a-Si–Sb–Te (19 at.% Si, 31 at.% Sb and 50 at.% Te) by ML-r2SCAN+D3 (remark: a learned potential made the glass) -> predicted band gap excluding tail states 1.1 eV
triclinic Sc6ZnSbIrSeS10 in P-1 by ML-r2SCAN+rVV10 -> ΔHf -1.7 eV/atom
Fm-3m Mg2Ge(111) covered by P6_3mc MgTe(10-10) by ML-r2SCAN+rVV10 (remark: this method failed a lab check) -> work of separation (WoS) 0.6 J m⁻²
tetragonal CTi2N3 in I4/mmm by ML-DFT (PBEsol) -> resistivity ρ at 300 K 33 μΩ-cm
tetragonal Hg3Zn4Te4PI3 in I-42m by ML-r2SCAN+rVV10 -> bulk modulus 36 GPa
TaRuSe4 homobilayer by ML-r2SCAN+rVV10 (remark: this method failed a lab check) -> reversible work of separation per unit interface area 0.36 J m⁻²
monolayer GeS on Sb(0001) by ML-r2SCAN+rVV10 with HSE06 band edges (remark: this method failed a lab check) -> electron injection barrier 1.2 eV
monoclinic Fe2Rb4O5 in P2_1/c, (100) face by ML-r2SCAN+U -> surface energy per unit area 0.4 J m⁻²
orthorhombic In4Au3K in Pnma, (101) face by ML-r2SCAN meta-GGA -> WF 3.3 eV
Sc6RuBi2 in P-62m, (10-11) surface by ML-r2SCAN meta-GGA -> WF 3.2 eV
Rh(100)/1L WSSe (Se side down) by ML-r2SCAN+rVV10 with HSE06 band edges (remark: this method failed a lab check) -> electron injection barrier 1.1 eV
Pnma YLaO3(100) covered by I4/mmm Pt2Si(112) by ML-r2SCAN+rVV10 (remark: this method failed a lab check) -> work of separation (WoS) 1.7 J m⁻²